Estimates, from a fitted model

# ML-estimated Debye θ [K]; ML-estimated enthalpy of formation [eV atom⁻¹]
Hf3Rh2S9: 249 -1.3
MnPd2Pt: 285 -0.37
B1.4P0.6Ru: 592 -0.42
Mo5Si1.73P1.27: 415 -0.42
AuBNi3: 308 -0.14
Au0.0178Cu0.8722Ge2.6P2.5: 363 -0.11
Al2Be2GeO7: 809 -3.0
LuSn2Pd5: 231 -0.8
CaGe12Os4: 333 -0.18
PS3Tl3: 121 -0.39
AuGeTa: 249 -0.15
CrSbTe4: 158 -0.20
F2OSb2Sr2V2: 258 -2.2
CrGeSe3: 233 -0.54
Re0.7Mo0.3: 357 0.03
SrTe2V: 214 -1.2